Estimates, from a fitted model

Columns: ML-estimated band gap [eV]; ML-estimated indentation hardness [GPa]; ML-estimated melting temperature T_m [K]
Er₂Cu₂S₅: 1.92 2.95 1400
Cd₃P₁.₉₂Ge₀.₀₈: 0.76 2.36 1100
MgGaAsSe: 2.21 3.56 1500
NiP2O6: 5.00 7.2 1300
K₃In₃Ge₇Se₂₀: 2.20 2.16 910
AgBi(TaSe₃)₂: 0.51 1.98 1300
NaGa(GeSe3)2: 2.44 2.92 890
Ba₂CaTaO₆ [Fm3̄m]: 4.44 7.4 2700
Cs₀.₉₃I₃PbRb₀.₀₇: 1.85 0.420 750
K3Ta3(AlO6)2: 4.46 10.4 1800
PbRu₀.₇₇W₀.₂₃O₄: 1.10 4.28 1100
Ga9AgTe14: 1.08 2.36 1100
Mg₆SrEu₃AgSb₇: 0.66 2.76 1400
Cs₂TeI₀.₅₂Cl₅.₄₈: 2.42 0.79 880
B₂GeO₄(CO₃): 5.91 5.9 840
Mo₂Br₅: 2.36 1.04 650